Learned estimates of DFT results for materials that may not exist (not first-principles results):

We ran ML-DFT-r2SCAN on Zr2Ni2P3 (P1) and found that its predicted band gap is 0.0 eV.
When two-layer Ta3SI7 is calculated with ML-r2SCAN+rVV10 (remark: this method failed a lab check), the work of separation is 0.26 J/m².
We ran ML-DFT-r2SCAN on a-Si0.59Ba0.17B0.13K0.11O0.7N0.6 (remark: a learned potential made the glass) and found that its static dielectric constant is 8.
When a native magnesium interstitial in Al2Mg25O28 (C2/m, No. 12) is calculated with ML-r2SCAN with HSE06 band edges (remark: further charges may be stable), the transition level above valence band (+1/0) is 6.6 eV.
When amorphous In54Ca25Ga21 oxide is calculated with ML-r2SCAN+rVV10 (remark: a learned potential made the glass), the density is 5.6 g/cm³.
When HfTaCN (P-3m1) is calculated with ML-DFT-r2SCAN, the phonon-limited resistivity at 300 K is 26 μΩ cm.
When the a-SiO2/a-HfO2 heterostructure with a ternary oxide interlayer of 75 cation% Mo and 25 cation% Ce is calculated with ML-DFT-r2SCAN (remark: a learned potential made the glass; this method failed a lab check; the HfO2 is largely crystalline), the threshold shift is -0.40 V.
When a-TiO2-Na2O-HfO2-SiO2 (molar ratio 43.1:19.8:24:13.2) is calculated with ML-r2SCAN+rVV10 (remark: a learned potential made the glass), the density is 4.5 g/cm³.
When C8H8V2O4S2 (P21/c, No. 14) is calculated with ML-r2SCAN+rVV10, the electron effective mass is 11 electron masses.
When SrLaAuSe2S (P-42m) is calculated with ML-r2SCAN+rVV10, the electron effective mass is 0.3 electron masses.
When K3Si8SnAs13 (I-42m, No. 121) is calculated with ML-DFT-r2SCAN (remark: without LO-TO splitting), the highest zone-center phonon is 433 cm⁻¹.
We ran an ML model of a dielectric-dependent hybrid+SOC on the β-In0.25Al0.75GaO3/β-Ga1.5In0.5O3 heterojunction on a (−201) β-AlGaO3 substrate (remark: this method failed a lab check) and found that its electron barrier from the first layer into the second is -0.8 eV.